Machine-learning estimates, not calculations

At the ML-predicted r2SCAN+rVV10 level, a Dy(10-10) [P63/mmc]/Sr2ZnN2(001) [I4/mmm] stack (remark: this method failed a lab check: work of separation) shows an interface separation energy of 1.71 J m⁻². At the ML-predicted r2SCAN+rVV10 level, a film of Mo(110) on Ti-terminated Ti5Si3(0001) (remark: this method has passed no lab check, and failed one on pairs that react) shows a work of interfacial separation per unit area of 3.76 J m⁻².